About these data: all values are estimated by a machine-learned model of the named method and are neither calculated nor measured. Some random noise has been added.

Method: surrogate r2SCAN; property: segregation energy (negative when the best interface site is more stable than a site inside the semiconductor); structure: substitutional Sn at an interface site in the PtIn2/Si (111) stack (remark: an idealized interface); value: -0.64 eV.
Our surrogate r2SCAN estimate of the dopant segregation energy (best interface site relative to the semiconductor interior, negative if the interface is preferred) for N on the Si sublattice at the interface of SiGe (100) with an overlayer of Er (remark: an idealized interface) is -4.7 eV.
In the surrogate r2SCAN description of an interface between LaZn4 (relaxed from COD 2018489) and Si (100) containing one Fe atom in an interstitial position (remark: an idealized interface), the interfacial dopant segregation energy is about -2.4 eV.
Q: What is the surrogate r2SCAN interfacial segregation energy (energy at the preferred interface site, taking the semiconductor interior as zero) for one Nb atom in an interstitial position at the Y2C/Si (100) interface (remark: an idealized interface)? A: -1.9 eV.
Within surrogate r2SCAN, the dopant segregation energy (best interface site relative to the semiconductor interior, negative if the interface is preferred) for the Y5Si3/Ge (100) interface with C occupying one Ge site (remark: an idealized interface) comes to about -0.98 eV.
For the segregation energy (negative when the best interface site is more stable than a site inside the semiconductor) of Zn occupying one Si site where TaC (rock salt) meets Si (100) (remark: an idealized interface), surrogate r2SCAN yields -2.22 eV.
Result for an extra Zn atom between lattice sites at the junction of amorphous Y0.9Hf0.1O1.55 and SiGe3 (001) (remark: an idealized interface; a learned potential made the glass), surrogate r2SCAN level, solute segregation energy (energy with the dopant at its preferred interface site less that with it in the semiconductor): -1.9 eV.
In this work, the segregation energy (final minus initial energy as the dopant leaves the semiconductor interior for the best interface site) for the Tl (hcp)/Si (100) interface with Sn on a host lattice site (remark: an idealized interface) at the surrogate r2SCAN level is -0.8 eV.
Note on an interstitial Ni atom at the Mo/Si (110) interface (remark: an idealized interface): bulk-to-interface transfer energy (dopant energy at the best interface site minus that in the semiconductor) with surrogate r2SCAN is -1.68 eV.
The surrogate r2SCAN result for the segregation energy (best interface site versus semiconductor bulk, negative values favour pile-up) of the H_i defect at the plane of contact between VGe2 and Si (110) (remark: an idealized interface) is -1.0 eV.
The short answer is that the surrogate r2SCAN bulk-to-interface segregation energy for one Ag atom in an interstitial position located at the SiGe (100)/amorphous HfN0.52O1.22 boundary (remark: an idealized interface; a learned potential made the glass) is -0.93 eV.
Density functional theory with surrogate r2SCAN puts the interfacial segregation energy (energy at the preferred interface site, taking the semiconductor interior as zero) for an interface between Nb (bcc) and Si (110) containing Se at a site normally held by Si (remark: an idealized interface) at -2.4 eV.
In surrogate r2SCAN, the segregation energy (negative when the best interface site is more stable than a site inside the semiconductor) associated with a substitutional Be atom at the C49-TiSi2/Ge (111) interface (remark: an idealized interface) is -0.6 eV.
Method: surrogate r2SCAN; property: segregation energy (negative when the best interface site is more stable than a site inside the semiconductor); structure: the Sc_i defect located at the Si (100)/RuO2 boundary (remark: an idealized interface); value: about -3.6 eV.
Our surrogate r2SCAN estimate of the dopant segregation energy for the PdSi/SiGe (110) interface with In on a host lattice site (remark: an idealized interface) is about -2.00 eV.
[surrogate r2SCAN] The segregation energy (dopant energy at the best interface site minus that inside the semiconductor) for an interstitial Au atom sitting between the TaNi2Ga (relaxed from COD 1522471) film and the Ge (100) surface (remark: an idealized interface) is about -1.9 eV.
Going by surrogate r2SCAN, the dopant segregation energy for the Ta3Au/Si (110) heterointerface hosting interstitial C (remark: an idealized interface) should be -3.6 eV.
